Estimated by a model fitted to DFT

When Cu3Al (001) grown on MgCu2 (111) is calculated with estimated r2SCAN+rVV10, the work of separation is 3.3 J m⁻².
We ran estimated r2SCAN+rVV10 on hexagonal C (0001) grown on Os (10-11) and found that its work of separation is 0.6 J m⁻².
When Pt2B (0001) grown on TiRu (110) is calculated with estimated r2SCAN+rVV10, the work of separation is 4.7 J m⁻².
When Nb5Ge3 (110) grown on Li (100) is calculated with estimated r2SCAN+rVV10, the work of separation is 2.3 J m⁻².
We ran estimated r2SCAN+rVV10 on ThGe (100) grown on V2GaC (10-10) and found that its work of separation is 1.8 J m⁻².
When Rh(111) on MgWO4(010) (wolframite structure) is calculated with estimated r2SCAN+rVV10 (remark: this method failed a lab check: a work of adhesion's change between two substrates), the work of separation is 0.9 J m⁻².
We ran estimated r2SCAN+rVV10 on SrHfO3 (010) grown on TiNiSn (100) and found that its work of separation is 1.6 J m⁻².
We ran estimated r2SCAN+rVV10 on ThN (100) grown on Cu2CdSiTe4 (110) (remark: this method failed a lab check: work of separation) and found that its work of separation is 1.1 J m⁻².
When TbMg (100) grown on CuSbS2 (001) is calculated with estimated r2SCAN+rVV10 (remark: this method failed a lab check: work of separation), the work of separation is 3.7 J m⁻².
When TiAl3 (001) grown on body-centered cubic W (111) is calculated with estimated r2SCAN+rVV10, the work of separation is 4.3 J m⁻².
We ran estimated r2SCAN+rVV10 on MgAu (110) grown on Cu2GeS3 (010) (remark: this method failed a lab check: work of separation) and found that its work of separation is 1.2 J m⁻².
When PtP2 (100) grown on BaZrN2 (001) is calculated with estimated r2SCAN+rVV10, the work of separation is 1.1 J m⁻².
When LiGa (111) grown on polar orthorhombic ZrO2 (100) is calculated with estimated r2SCAN+rVV10 (remark: this method failed a lab check: work of separation), the work of separation is 1.1 J m⁻².
We ran estimated r2SCAN+rVV10 on LuIr2 (110) grown on β-Co (110) and found that its work of separation is 3.7 J m⁻².
When Co2AlSi2 (11-20) grown on Na3OCl (100) is calculated with estimated r2SCAN+rVV10 (remark: this method failed a lab check: work of separation), the work of separation is 1.4 J m⁻².
We ran estimated r2SCAN+rVV10 on Pm-3m ScPd3(111) on P63/mmc AlTi4N3(0001) and found that its work of separation is 4.4 J m⁻².
When P63/mmc Zn(0001) on Fm-3m LiBr(100) is calculated with estimated r2SCAN+rVV10 (remark: this method failed a lab check: work of separation), the work of separation is 0.3 J m⁻².
We ran estimated r2SCAN+rVV10 on HfTe2 (0001) grown on AlInN2 (110) [wurtzite (10-10)] (remark: this method failed a lab check: work of separation) and found that its work of separation is 0.5 J m⁻².
When TiSb2 (112) grown on Pd2Si (11-21) is calculated with estimated r2SCAN+rVV10, the work of separation is 2 J m⁻².
We ran estimated r2SCAN+rVV10 on the LiGaO2 (010) (β-NaFeO2 structure)–Mg (0001) interface (remark: this method failed a lab check: a work of adhesion's change between two substrates) and found that its work of separation is 1.4 J m⁻².
When PtIn2 (111) grown on ZrC (100) is calculated with estimated r2SCAN+rVV10, the work of separation is 1.5 J m⁻².
When Pm-3m PdCu3(110) on Fm-3m ZrO2(110) is calculated with estimated r2SCAN+rVV10 (remark: this method failed a lab check: work of separation), the work of separation is 1.9 J m⁻².
When Nb3Au (100) grown on orthorhombic BiVO4 (010) is calculated with estimated r2SCAN+rVV10 (remark: this method failed a lab check: work of separation), the work of separation is 2.9 J m⁻².
We ran estimated r2SCAN+rVV10 on Cr5B3 (101) grown on CaF2 (110) (remark: this method failed a lab check: work of separation) and found that its work of separation is 0.9 J m⁻².